Estimated by a model fitted to DFT

baddeleyite-structured ZrO2 (001) with a K (110) overlayer | estimated r2SCAN+rVV10 (remark: this method failed a lab check: a work of adhesion's change between two substrates) | work of interfacial separation per unit area: 0.7 J/m²
ErSb (100)/PbF2 (111) junction | estimated r2SCAN+rVV10 (remark: this method failed a lab check: work of separation) | interface separation energy: 0.86 J/m²
CoB (110)/Fe (100) junction | estimated r2SCAN+rVV10 | interface separation energy: 4.56 J/m²
BaZnOS (010)/RuAl2 (001) junction | estimated r2SCAN+rVV10 | interface separation energy: 0.9 J/m²
hexagonal Co (0001)/ZrB12 (111) junction | estimated r2SCAN+rVV10 | interface separation energy: 5.54 J/m²
LaCuO3 (10-14)/ScPt (110) junction | estimated r2SCAN+rVV10 | interface separation energy: 4.14 J/m²
P63/mmc LiO(11-20) on Fm-3m NaCl(110) | estimated r2SCAN+rVV10 | interface separation energy: 0.96 J/m²
P63/mmc Os(0001) on P-4m2 InGaP2(112) [zincblende (110)] | estimated r2SCAN+rVV10 (remark: this method failed a lab check: work of separation) | interface separation energy: 3.18 J/m²